Learned estimates of DFT results for materials that may not exist (not calculations)

crystal & symmetry & functional & remark & highest zone-center phonon frequency [cm-1] \\
\hline
H22C23NO6F9 & P-1, no. 2 & ML-r²SCAN+rVV10 & without LO-TO splitting & 3226 \\
BGaOS2 & Pca21, no. 29 & ML-r2SCAN meta-GGA & without LO-TO splitting & 1334 \\
Zn2Sr3O5 & Immm, no. 71 & ML-r2SCAN meta-GGA & without LO-TO splitting & 563 \\
V4LiRb3P8Se24 & C2/c, no. 15 & ML-r2SCAN meta-GGA & without LO-TO splitting & 509 \\
GaInNa2Rb2Cs2P4 & P-1, no. 2 & ML-r²SCAN+rVV10 & without LO-TO splitting & 320 \\
PuMnAl2 & I-4m2 & ML-r2SCAN meta-GGA & without LO-TO splitting & 320 \\
Ca2AlCl4·H2O & Pnma, no. 62 & ML-r2SCAN meta-GGA & without LO-TO splitting & 3519 \\
K4Te3Se3 & Cmc21, no. 36 & ML-r²SCAN+rVV10 & without LO-TO splitting & 211 \\
Zn4Cd12SeS15 & Imma, no. 74 & ML-r2SCAN meta-GGA & without LO-TO splitting & 311 \\
CuSbSe2 & Pnma & ML-r2SCAN meta-GGA & without LO-TO splitting & 227 \\
In2Sc3Mg3Rb6F24 & I4/mmm, no. 139 & ML-r²SCAN+U & without LO-TO splitting & 551 \\
MgSr2PN & P21/m, no. 11 & ML-r2SCAN meta-GGA & without LO-TO splitting & 514 \\